Estimated by a model fitted to DFT

surrogate HSE06 gives the Ba_La-Si_La pair in rhombohedral LaAlO3 (remark: shallow levels aren't counted) a transition level above valence band (+1/0) of 0.55 eV.
ML-HSE06 predicts that the Re-on-Mg substitution immediately neighbouring the Cl_i defect in MgO [Fm-3m] (remark: shallow levels aren't counted) has a location of ε(-1/-2) above the valence band edge of 6.31 eV.
ML-estimated HSE06 predicts that P substituting for Si paired with Te on the C site in 3C-SiC (remark: shallow levels aren't counted) has a (+2/+1) level measured from the valence band maximum of 1.76 eV.
estimated HSE06 gives a complex of the Ba-on-Ga substitution and substitutional In on the Ga site at nearest-neighbour separation in zinc-blende GaAs [F-43m] (remark: shallow levels aren't counted) a 0/-1 ionization level above the VBM of 0.37 eV.
ML-HSE06 gives a N_P substitution next to a missing indium atom in zinc-blende InP (remark: shallow levels aren't counted) a transition level above valence band (-1/-2) of 0.65 eV.
estimated HSE06 gives a Hf atom occupying a Ga site beside Fe at a Ga site in wurtzite GaN (remark: shallow levels aren't counted) a transition level for +1/0 relative to the VBM of 2.14 eV.
ML-HSE06 predicts that the 1NN complex of a single Ba atom replacing Zn with the Nb_Zn substitutional defect in wurtzite ZnO (remark: shallow levels aren't counted) has a position of the +3/+2 level above the VBM of 1.55 eV.
estimated HSE06 gives one Fe atom in place of a host Si atom and substitutional Ge on the Si site on neighbouring sites in α-quartz SiO2 (remark: shallow levels aren't counted) a ε(+1/0) referenced to the valence band edge of 0.89 eV.
surrogate HSE06 predicts that the nearest-neighbour pair of one Y atom in place of a host Hf atom and interstitial Mn in HfZrO4 [Pc] (an ordered alloy) (remark: shallow levels aren't counted) has a ε(-2/-3) above the valence band maximum of 5.52 eV.
ML-HSE06 predicts that the Zr_Al-Co_i complex in alpha-Al2O3 (remark: shallow levels aren't counted) has a +3/+2 ionization level above the VBM of 2.7 eV.
ML-HSE06 gives Ge occupying one C site next to the Cl_i defect in cubic diamond (C) (remark: shallow levels aren't counted) a transition level for +1/0 relative to the VBM of 2.88 eV.
ML-HSE06 predicts that a Ta_Ga substitution beside substitutional Ca on the Ga sublattice in β-Ga2O3 [C2/m] (remark: shallow levels aren't counted) has a transition level for +2/+1 relative to the VBM of 0.21 eV.